Estimated by a model fitted to DFT

NiFe₂O₄(100) [spinel (110)]/Ag₂SeO₄(011) junction
functional: ML-r2SCAN+rVV10
work per unit area to separate the interface into two free surfaces: 1.3 J/m^2